ML-DFT-r2SCAN predicts that the (102) surface plane of tetragonal NiPtSn4 (P4/mmm) has an E_surf of 0.7 J/m^2.